# Estimates from a network trained on simulations for materials that may not exist (not simulated directly)

Calculations on the (0001) surface of Cs2Mg2Si2O7 (P-31m) (from the bulk band edges) with ML-DFT (r2SCAN) yield an ionization potential of 3.89 eV. With ML-r2SCAN+U, we obtain for CaZnSe2O8(1 0 1) (Ima2) (from the bulk band edges) an ionization potential of 7.83 eV.